Estimates, from a fitted model

Columns: ML-estimated atomic volume [Å^3]; ML-estimated melting point [K]; ML-estimated bulk modulus [gigapascals]; ML-estimated formation enthalpy [eV/atom]; ML-estimated Debye temperature [K]
rhombohedral MnPbF6 (#148) is 13.06 755 40 -2.45 242
RbAg2B6ClO10 is 12.80 1071 63 -2.24 370
lanthanum monochloride (LaCl) is 26.8 1429 55 -1.88 226
As2CoF12 is 13.23 445 20 -2.22 235
CaNd2O4 is 15.04 2295 110 -3.58 401
orthorhombic CsCe2N7 (#62) is 17.00 1217 54 -0.66 286
SrIrCl2 is 24.3 1130 50 -1.76 190
cubic TmAgSi (#216) is 19.24 1721 100 -0.60 331
tetragonal Sr4NaAl2B8Br3S18 (#102) is 21.3 1095 35 -1.22 278
TlCoF3 is 14.18 1097 77 -2.13 306
CsAlNb2O7 is 15.16 1678 90 -2.92 394
Ga0.1In0.9N is 14.98 1629 130 -0.14 400
LuCoSn is 19.35 1573 100 -0.53 276
BaK2Si2O6 is 15.94 1428 53 -3.00 361
Sr3ZnSb2O9 is 12.94 1854 140 -2.46 392
GeAgN4 is 14.35 703 48 0.46 297
cubic Ca3SbBr3 (#221) is 31.9 1422 31 -1.96 242
Ba2IO is 32.1 1374 34 -2.38 150
monoclinic Ga3Zr20C3N3 (#14) is 18.00 2189 140 -0.90 370
KZnAg3C6O6 is 15.11 841 37 -0.68 253
ZnMgCrO4 is 10.51 1817 160 -2.35 564
Cs7Ga7P8S34 is 27.4 964 18 -0.90 208
TbSb2Rh2 is 20.0 1718 120 -0.87 242
Si5LiClOMo is 16.12 1346 90 -0.79 484